Task: estimate the ML-r²SCAN+rVV10 result for the (130) surface of Y4TeS2 (Cmcm).
Answer: work function φ 2.92 eV

Task: estimate the ML-r2SCAN result for the (001) surface of tetragonal hafnium zirconium arsenide Hf2ZrAs (P4/mmm).
Answer: work function φ 4.11 eV